{"formula": "tetragonal Rh3Ir2Pd", "sg": "#123", "xc": "ML-DFT (r2SCAN)", "modulus of elasticity in shear [GPa]": 155}
{"formula": "film of crystalline MoTa on amorphous HfO2", "xc": "ML-DFT (r2SCAN)", "remark": "a learned potential made the glass; this method failed a lab check", "WF_eff [eV]": 3.89}
{"formula": "Lu3Si5 on 4H-SiC(000-1)", "xc": "ML-r2SCAN with HSE06 band edges", "remark": "this method failed a lab check", "n-SBH [eV]": 1.77}
{"formula": "amorphous Ge33S45Te22", "xc": "ML-r2SCAN with HSE06's shift", "remark": "a learned potential made the glass; this method failed a lab check", "predicted Tauc gap [eV]": 1.14}